Neural-network predictions for materials that may not exist.

[ML-r2SCAN+rVV10] Cs2Mn3Tl3CuSb3Cl25 in P312: c-axis hole effective mass = 9.2 m₀